non-crystalline Si–B–O–N (32.6 at.% Si, 1.7 at.% B, 61.8 at.% O and 3.9 at.% N) by ML-r2SCAN+rVV10 (remark: a learned potential made the glass) => density 2.25 g/cm³
InGaO₃ [P6₃/mmc], silicon-for-gallium substitution by ML-r2SCAN with HSE06 band edges (remark: further charges may be stable) => transition level above valence band (+1/0) 3.25 eV
Y₂Sn₃Te₆ [C2/m] by ML-r2SCAN+rVV10 => shear modulus 24.2 GPa
amorphous Al59Co41 oxide by ML-r2SCAN+rVV10 (remark: a learned potential made the glass) => density 4.04 g/cm³
Na₂Ni₉Hg [P4/mmm], (001) surface plane by ML-r2SCAN => surface energy 0.42 J/m2
RaSn₃O₄ [P6̄2c], interstitial aluminum atom by an ML model of the study of a defect (r2SCAN, against HSE06's band edges) (remark: further charges may be stable) => defect's formation energy in mid-gap, under the growth that favours it 4.28 eV
amorphous SiO₂ covered by Mn by ML-r2SCAN (remark: a learned potential made the glass; this method failed a lab check) => effective work function 4.25 eV
Ta3Zr on amorphous HfSiO4 by ML-r2SCAN (remark: a learned potential made the glass; this method failed a lab check) => effective work function 4.00 eV
non-crystalline La–Al–Si–O (27.8 at.% La, 7.5 at.% Al, 3.9 at.% Si and 60.8 at.% O) by ML-HSE06 (remark: a learned potential made the glass) => predicted gap with tail states 5.09 eV
junction between GaAs₁₋ₓSbₓ (x = 0.4375) and InP grown on GaP₀.₂₅Sb₀.₇₅(110) by ML-HSE06+SOC (remark: this method failed a lab check) => electron barrier from the first layer into the second -0.04 eV
Pb₂YTaO₆ [Fm3̄m] by ML-r2SCAN => mean electron mass 0.34 m_e
Mg3SnGa2 [P6/mmm], (20-21) surface by ML-LDA => surface energy 0.67 J/m2
TlS3I [P-1] by ML-r2SCAN+rVV10 => mean electron mass 0.96 m_e
amorphous HfSiO₄ covered by crystalline Ti₃AlN₄ by ML-r2SCAN (remark: a learned potential made the glass; this method failed a lab check) => effective work function 3.85 eV
GaN with an amorphous Ti₀.₈Hf₀.₂O₁.₇₁N₀.₁₉ overlayer by ML-r2SCAN with hybrid band edges (remark: a learned potential made the glass; this method failed a lab check) => electron barrier 0.52 eV
YPt₃Zn₂ [P6/mmm] by ML-r2SCAN => predicted band gap 0.00 eV
Sc₄GaCu₃Mo₃ [R3̄m] by ML-r2SCAN => predicted band gap 0.00 eV
Y₂Ag₃Ga [Pmm2] by ML-r2SCAN => predicted band gap 0.00 eV
MgBe₃Se₄ [P4̄3m], vacancy on the selenium sublattice, in the growth that favours it most by ML-r2SCAN+rVV10 with HSE06 band edges (remark: further charges may be stable) => formation energy with Fermi level in mid gap 2.52 eV
amorphous In61La39 oxide by ML-r2SCAN+rVV10 (remark: a learned potential made the glass) => Young's modulus 90 GPa
MgHfAu₂ [P4/mmm], (101) surface plane by ML-r2SCAN => surface energy 1.42 J/m2
Fe(111)/ferroelectric orthorhombic ZrO₂(100) Schottky contact by ML-r2SCAN+rVV10 with HSE06 band edges (remark: this method failed a lab check) => electron barrier 1.32 eV
a-SiO₂/a-HfO₂ interface with Nb–In oxide interlayer (cation ratio 75:25) by ML-r2SCAN (remark: a learned potential made the glass; this method failed a lab check; the HfO2 is largely crystalline) => threshold shift -0.177 V
LiMn₂Ge [Fm3̄m], (110) surface plane by ML-RPBE => adsorption energy of OH by RPBE -1.21 eV
Ti₄Cu₄F [I4/mmm], (001) surface plane by ML-RPBE => adsorption energy of N by RPBE -2.01 eV
Ni8Cu3Al4Te2Ge2 [Pm] by ML-r2SCAN => bulk modulus 92 GPa
RuS₂(100) on top of rhombohedral GeTe(112̄0) by ML-r2SCAN+rVV10 with HSE06 band edges => valence offset (film less substrate) -1.28 eV
non-crystalline Hf–Si–O–N (28 at.% Hf, 7 at.% Si, 55.3 at.% O and 9.8 at.% N) by ML-r2SCAN+rVV10 (remark: a learned potential made the glass) => formation energy -3.25 eV/atom
TiAsN₃ [R3̄] by ML-r2SCAN+rVV10 => predicted band gap 1.20 eV
C4H5ON2I [P-1] by ML-HSE06 => predicted band gap 3.48 eV
Sr₂SeS [P4/mmm], strontium interstitial by ML-r2SCAN+rVV10 with HSE06 band edges (remark: further charges may be stable) => transition level above valence band (+1/0) 3.18 eV
Ta2GeN [P63/mmc], (0001) surface by an ML model of the study of adsorption in HSE06 (starting from r2SCAN's structures) => adsorption energy of O by HSE06 -2.09 eV